Calculated results with some random noise added

- monoclinic HfO2, S_O-Ta_Hf complex: approximate HSE06 (remark: a level of S_O–Ta_Hf may be missing) 0/-1 charge-state transition energy above the VBM 4.99 eV